# Estimates from a network trained on simulations (not calculations)

* La₄IrSb₂ [I4/mcm, no. 140]: ML-r2SCAN meta-GGA plasma frequency 1.87 eV
* Y₂Cu₉Ta₈ [R-3m, no. 166]: ML-r2SCAN meta-GGA plasma energy in r2SCAN 2.74 eV
* V₅Al₂C₂B [R-3m, no. 166]: ML-r2SCAN meta-GGA plasma frequency 3.07 eV
* Zr2Ti3Ir [P63/mmc]: ML-r2SCAN meta-GGA plasma frequency 2.51 eV
* Tl₅As₅Ir₆Pt₉ [P-31m, no. 162]: ML-r2SCAN+rVV10 plasma frequency 3.00 eV
* Cr₂Cu₇Bi₃PdAu₁₄ [P-3m1, no. 164]: ML-r2SCAN meta-GGA plasma frequency 4.31 eV
* Sc₄Pd₂AgZn [R-3m, no. 166]: ML-r2SCAN meta-GGA plasma frequency 4.91 eV
* Al5GaSe [P4/mmm]: ML-r2SCAN meta-GGA plasma frequency 7.51 eV
* BaPdAsO₆ [P312, no. 149]: ML-r2SCAN meta-GGA plasma frequency 0.63 eV
* Sr₃Pd₆Al₂ [Im-3m, no. 229]: ML-r2SCAN meta-GGA plasma frequency 3.15 eV
* Ti₆AuSb [Pm-3, no. 200]: ML-r2SCAN meta-GGA plasma frequency 2.18 eV
* Y₅AgAu₄ [P4/mmm, no. 123]: ML-r2SCAN meta-GGA plasma frequency 5.05 eV
* W₄Rh₅Cu [Pmmm, no. 47]: ML-r2SCAN meta-GGA plasma frequency 5.94 eV
* CsLa₄Co₂ [P-1, no. 2]: ML-r2SCAN meta-GGA plasma frequency 1.83 eV
* SrCu₂Sn₂Bi₄ [P3m1, no. 156]: ML-r2SCAN meta-GGA plasma frequency 3.66 eV
* HfTi₄SiTe₁₀ [P2/m, no. 10]: ML-r2SCAN+rVV10 plasma frequency 1.80 eV